These calculated values have been blurred a little, so none is exact

## elemental silicon, interstitial H atom complexed with Pd at a substitutional site (H_i–Pd_Si)
approximate HSE results
E_b (Pd_Si^- + H_i^+ -> (Pd_Si–H_i)^0, energy released on pairing): 1.32 eV

## rutile GeO2 (P42/mnm), N on O's site next to interstitial H
approximate HSE results
remark: N_O–H_i(+4) may not be converged
E_b (N_O^3+ + H_i^+ -> (N_O–H_i)^4+, energy released on pairing): -0.76 eV

## monoclinic HfO2 (P21/c), Al on Hf's site next to interstitial Li
approximate HSE results
E_b (neutral defects, energy released on pairing): 5.72 eV

## 4H-carborundum, Si vacancy complexed with O at the C position (V_Si–O_C)
approximate HSE results
remark: v_Si can rearrange into a lower defect
E_b (O_C^0 + V_Si^- -> (O_C–V_Si)^-, energy released on pairing): 5.04 eV

## zinc-blende GaAs (F-43m), O on As's site next to Se on As's site
approximate HSE results
E_b (O_As^+ + Se_As^+ -> (O_As–Se_As)^2+, energy released on pairing): -0.13 eV

## alpha-aluminum(III) oxide, Ga at the Al position complexed with F at the O position (Ga_Al–F_O)
approximate HSE results
remark: some electrons of Ga_Al(-2) may be the host's own
E_b (F_O^+ + Ga_Al^2- -> (F_O–Ga_Al)^-, energy released on pairing): 2.02 eV

## gallium mononitride, N self-interstitial complexed with O at the N position (N_i–O_N)
approximate HSE results
E_b (O_N^+ + N_i^- -> (O_N–N_i)^0, energy released on pairing): 1.56 eV

## α-quartz silicon(IV) oxide (P3221), O self-interstitial complexed with Hf at the Si position (O_i–Hf_Si)
approximate HSE results
E_b (Hf_Si^0 + O_i^2- -> (Hf_Si–O_i)^2-, energy released on pairing): 1.14 eV

## cubic diamond (carbon), As at a substitutional site complexed with As at a substitutional site (As_C–As_C)
approximate HSE results
remark: As_C–As_C(0) has rearranged away from the named sites; the host may rearrange around As_C–As_C(0); As_C–As_C(0) may not be converged
E_b (As_C^0 + As_C^0 -> (As_C–As_C)^0, energy released on pairing): 0.87 eV

## cubic Sc2O3 (Ia-3), N on O's site next to N on O's site
approximate HSE results
E_b (neutral defects, energy released on pairing): 1.66 eV

## wurtzite AlN (P63mc), O on N's site next to Sc on Al's site
approximate HSE results
E_b (O_N^+ + Sc_Al^0 -> (O_N–Sc_Al)^+, energy released on pairing): 0.3 eV

## baddeleyite (zirconium(IV) oxide), Si at the Zr position complexed with Ga at the Zr position (Si_Zr–Ga_Zr)
approximate HSE results
remark: some electrons of Ga_Zr–Si_Zr(-3) may be the host's own; the host may rearrange around Ga_Zr–Si_Zr(-3); some electrons of Si_Zr(-2) may be the host's own
E_b (Ga_Zr^- + Si_Zr^2- -> (Ga_Zr–Si_Zr)^3-, energy released on pairing): 0.47 eV

## molybdenite (moly disulfide) (P63/mmc), Ti at the Mo position complexed with F at the S position (Ti_Mo–F_S)
approximate HSE results
E_b (neutral defects, energy released on pairing): 1.49 eV

## beta-gallium sesquioxide, O self-interstitial complexed with In at the Ga position (O_i–In_Ga)
approximate HSE results
E_b (In_Ga^0 + O_i^0 -> (In_Ga–O_i)^0, energy released on pairing): -0.11 eV

## cubic boron monoarsenide, boron–arsenic divacancy (V_B–V_As)
approximate HSE results
remark: v_As–v_B can rearrange into a lower defect; v_As(-1) can rearrange into a lower defect
E_b (V_As^- + V_B^2- -> (V_As–V_B)^3-, energy released on pairing): 2.12 eV

## HfZrO4 (Pc), Sc on Hf's site next to Sr on Hf's site, an ordered alloy
approximate HSE results
remark: the host may rearrange around Sc_Hf–Sr_Hf(+1); the host may rearrange around Sr_Hf(+1)
E_b (Sc_Hf^0 + Sr_Hf^+ -> (Sc_Hf–Sr_Hf)^+, energy released on pairing): 1.09 eV

## wurtzite BeO (P63mc), B on Be's site next to F on O's site
approximate HSE results
remark: B_Be–F_O(-4) can rearrange into a lower defect; B_Be–F_O(-4) may not be converged; B_Be–F_O can rearrange into a lower defect
E_b (B_Be^3- + F_O^- -> (B_Be–F_O)^4-, energy released on pairing): 1.93 eV

## cadmium(II) telluride, Cd vacancy complexed with Cl at the Te position (V_Cd–Cl_Te)
approximate HSE results
E_b (Cl_Te^+ + V_Cd^0 -> (Cl_Te–V_Cd)^+, energy released on pairing): 0.7 eV

## β-trisilicon tetranitride, interstitial H atom complexed with O at the N position (H_i–O_N)
approximate HSE results
remark: the host may rearrange around O_N–H_i(-4); some electrons of O_N–H_i(-4) may be the host's own; O_N–H_i(-4) may not be converged; the host may rearrange around O_N(-3); some electrons of O_N(-3) may be the host's own
E_b (O_N^3- + H_i^- -> (O_N–H_i)^4-, energy released on pairing): -0.7 eV

## 2H-tungsten(IV) selenide (P63/mmc), Ta at the W position complexed with O at the Se position (Ta_W–O_Se)
approximate HSE results
E_b (O_Se^0 + Ta_W^- + h⁺ -> (O_Se–Ta_W)^0, energy released on pairing): 1.03 eV

## zircon-type hafnium(IV) silicate, Y at the Hf position complexed with B at the Si position (Y_Hf–B_Si)
approximate HSE results
E_b (B_Si^0 + Y_Hf^- -> (B_Si–Y_Hf)^-, energy released on pairing): 0.55 eV